# Output of a DFT surrogate for possibly hypothetical materials (not simulated directly)

With an ML model of a learned potential, we obtain for amorphous Sr50Si19Ta16Ti15 oxide a mass density ρ_m of 4.7 g cm⁻³.

With ML-r2SCAN, we obtain for the Mo3Pt/a-ZrO2 interface, with 2 O/nm² at the interface (remark: a learned potential made the glass) an unrelaxed W_sep of 3.2 J/m^2.

With an ML model of a learned potential, we obtain for a-Mg0.63Si0.2Sc0.17O1.285 a mass density ρ_m of 3.1 g cm⁻³.

With ML-PBEsol, we obtain for Fe3CoIr2 (P-3m1, No. 164) a G of 112 GPa.

Calculations on a-Hf0.66B0.26Ti0.08O1.87 with ML-r²SCAN with HSE06's shift (remark: a learned potential made the glass; this method failed a lab check) yield a predicted E_g (Tauc) of 4.4 eV.

Calculations on amorphous La0.5Si0.5Te1.27N0.32 on GaN with ML-r²SCAN with hybrid band edges (remark: a learned potential made the glass; this method failed a lab check) yield a conduction band offset (CBO, barrier for electrons) of 1.1 eV.

Calculations on NaSnS2 (R-3m) with ML-r²SCAN+rVV10 yield a G of 28 GPa.

Calculations on a Pb(111)/KTaO3(110) stack with ML-r²SCAN+rVV10 with HSE06 band edges yield an n-SBH of -0.5 eV.

With ML-r²SCAN+rVV10, we obtain for amorphous Y46Lu29B13W12 oxide (remark: a learned potential made the glass) a material density of 6.4 g cm⁻³.

Calculations on the point defect P_Na in NaCu15P16N32 (I-4, No. 82) (in the growth that favours it most) with ML-r²SCAN with HSE06 band edges (remark: further charges may be stable) yield a ΔH_f (E_F = E_VBM + E_g/2) of 4.5 eV.

Calculations on Os(0001) on KCl(110) (rock salt structure) with ML-r²SCAN+rVV10 (remark: this method failed a lab check) yield an interfacial work of separation of 0.5 J/m^2.

Calculations on H13C20BrN3ClO (P-1, No. 2) with ML-r²SCAN+rVV10 yield a bulk modulus K of 14 GPa.